Surrogate-model predictions

{"compound": "zinc-blende ZnS", "system": "Li on the Zn sublattice in the first coordination shell of a single Li atom replacing Zn", "method": "ML-estimated HSE06", "remark": "shallow levels aren't counted", "-1/-2 level, VBM-referenced [eV]": 0.42}
{"compound": "In0.5Ga0.5As, with In and Ga in alternate (001) planes (the real alloy is mostly random)", "system": "Nb on Ga's site next to Zn on Ga's site", "method": "ML-estimated HSE06", "remark": "shallow levels aren't counted", "ε(+1/-1) − E_V [eV]": 0.59}
{"compound": "wurtzite GaN", "space_group": "P63mc", "system": "one Sn atom in place of a host Ga atom paired with one C atom in an interstitial position at nearest-neighbour distance", "method": "ML-predicted HSE06", "Fermi-level-dependent binding energy at the conduction band's bottom [eV]": 0.63}
{"compound": "ceria (CeO2)", "space_group": "Fm-3m", "system": "nearest-neighbor pair of zirconium replacing a cerium atom and an Y_Ce substitution", "method": "surrogate HSE06", "complex binding energy, Y_Ce(0) + Zr_Ce(+1) → Y_Ce–Zr_Ce(+1) [eV]": 0.57}
{"compound": "4H-SiC", "system": "O on C's site next to Pt on C's site", "method": "ML-estimated HSE06", "remark": "shallow levels aren't counted", "+2/+1 ionization level above the VBM [eV]": 1.37}
{"compound": "MgO", "space_group": "Fm-3m", "system": "nearest-neighbor pair of a lithium interstitial and hafnium on the magnesium site", "method": "estimated HSE06", "fixed-charge binding energy for Hf_Mg(0) + Li_i(+1) + e⁻ → Hf_Mg–Li_i(0) [eV]": 0.55}
{"compound": "cubic Sc2O3", "system": "nearest-neighbor pair of Zn on the Sc site and Ge substituting for Sc", "method": "ML-estimated HSE06", "energy lowering upon pairing, Ge_Sc(+1) + Zn_Sc(0) → Ge_Sc–Zn_Sc(+1) [eV]": 0.43}
{"compound": "CaF2", "system": "Be_int in charge state +2, fluorite-type", "method": "estimated HSE06", "migration enthalpy [eV]": 0.96}
{"compound": "monoclinic HfO2", "space_group": "P21/c", "system": "indium at a hafnium site paired with lanthanum on the hafnium site", "method": "ML-predicted HSE06", "remark": "shallow levels aren't counted", "energy of the 0/-2 transition above the valence band top [eV]": 1.31}
{"compound": "monoclinic ZrO2", "space_group": "P21/c", "system": "B_Zr substitution paired with Zn on the Zr site", "method": "ML-HSE06", "E_B (neutral) [eV]": 1.32}
{"compound": "Al2O3", "system": "interstitial Cr atom, q = +2, corundum", "method": "estimated r2SCAN", "hopping barrier for long-range diffusion [eV]": 3.82}
{"compound": "AlN", "system": "S on N moving with a neighbouring V_N in charge state 0, wurtzite", "method": "ML-estimated r2SCAN", "diffusion barrier [eV]": 5.22}
{"compound": "zinc-blende SiGe", "space_group": "F-43m", "system": "P_Ge-Na_i pair, an ordered alloy", "method": "estimated HSE06", "energy released by the reaction P_Ge(+1) + Na_i(+1) + 2 e⁻ → P_Ge–Na_i(0) [eV]": 0.24}
{"compound": "bulk 2H-WS2", "system": "single Ta atom replacing W next to Y substituting for W", "method": "ML-HSE06", "remark": "shallow levels aren't counted", "energy of the 0/-1 transition above the valence band top [eV]": 0.21}
{"compound": "orthorhombic Si2N2O", "system": "Sc_Si-Te_O pair", "method": "ML-predicted HSE06", "binding energy of the complex formed via Sc_Si(+1) + Te_O(+2) → Sc_Si–Te_O(+3) [eV]": 3.57}
{"compound": "diamond cubic Si", "space_group": "Fd-3m", "system": "interstitial Li atom with N at an interstitial site as its nearest neighbour", "method": "ML-HSE06", "binding energy of the pair in charge state 0 [eV]": 1.37}
{"compound": "zinc-blende GaP", "space_group": "F-43m", "system": "interstitial N next to interstitial Na", "method": "ML-predicted HSE06", "association energy for N_i(0) + Na_i(+1) → N_i–Na_i(+1) [eV]": 0.37}
{"compound": "zinc-blende GaAs", "system": "H_i defect as a nearest neighbour of one Be atom in place of a host Ga atom", "method": "estimated HSE06", "binding energy (attraction positive) for Be_Ga(-1) + H_i(-1) → Be_Ga–H_i(-2) [eV]": -0.12}
{"compound": "molybdenite (MoS2)", "space_group": "P63/mmc", "system": "N-on-S substitution adjacent to one Cu atom in place of a host Mo atom", "method": "surrogate HSE06", "binding energy of the neutral pair [eV]": 0.34}
{"compound": "ZnTe", "space_group": "F-43m", "system": "interstitial Ga diffusion, zinc-blende, charge -1", "method": "estimated r2SCAN", "hopping barrier for long-range diffusion [eV]": 0.96}
{"compound": "wurtzite ZnO", "space_group": "P63mc", "system": "complex of a fluorine interstitial and a Na_i interstitial", "method": "ML-HSE06", "binding energy at E_F = mid-gap [eV]": 0.79}
{"compound": "Y2O3", "space_group": "Ia-3", "system": "vanadium migration by the interstitial mechanism, bixbyite, charge +3", "method": "ML-estimated r2SCAN", "migration barrier [eV]": 1.88}
{"compound": "β-silicon nitride", "system": "substitutional zirconium impurity at the silicon site adjacent to a vanadium interstitial", "method": "surrogate HSE06", "remark": "shallow levels aren't counted", "trap level Et − Ev (+/0) [eV]": 3.18}
{"compound": "rhombohedral LaAlO3", "system": "complex of the V_O defect and Ga substituting for O at nearest-neighbour separation", "method": "ML-predicted HSE06", "energy lowering upon pairing, Ga_O(-1) + v_O(+2) → Ga_O–v_O(+1) [eV]": 1.53}
{"compound": "c-BN", "system": "nearest-neighbour pair of the Ag-on-B substitution and one Fe atom in place of a host B atom", "method": "ML-estimated HSE06", "remark": "shallow levels aren't counted", "+1/0 charge-state transition energy above the VBM [eV]": 0.81}
{"compound": "β-Ga2O3", "system": "single H interstitial and the La-on-Ga substitution on neighbouring sites", "method": "ML-estimated HSE06", "equilibrium binding energy at mid-gap [eV]": 0.18}
{"compound": "antiferrodistortive SrTiO3", "system": "Ag_Ti-Sn_Ti complex", "method": "ML-HSE06", "charge-conserving binding energy for Ag_Ti(-3) + Sn_Ti(0) → Ag_Ti–Sn_Ti(-3) [eV]": -0.12}
{"compound": "SiO2", "space_group": "P3221", "system": "Cr_int with charge +1, α-quartz", "method": "estimated r2SCAN", "diffusion barrier [eV]": 0.44}
{"compound": "zinc-blende InP", "space_group": "F-43m", "system": "nearest-neighbour pair of the Cu_In substitutional defect and the P_In substitutional defect", "method": "estimated HSE06", "binding energy for E_F pinned at the conduction band's bottom [eV]": 0.56}
{"compound": "rutile SnO2", "system": "substitutional C on the O site immediately neighbouring Ga at a site normally held by Sn", "method": "ML-predicted HSE06", "remark": "shallow levels aren't counted", "thermodynamic charge transition level (+3/+1) from the valence band [eV]": 2.05}
{"compound": "rutile GeO2", "system": "Ta_Ge-Ta_Ge complex", "method": "ML-estimated HSE06", "remark": "shallow levels aren't counted", "(+2/0) level measured from the valence band maximum [eV]": 3.64}
{"compound": "zircon (ZrSiO4)", "system": "B on Zr's site next to Sr on Zr's site", "method": "estimated HSE06", "reaction energy gain for B_Zr(-1) + Sr_Zr(-1) → B_Zr–Sr_Zr(-2) [eV]": 1.15}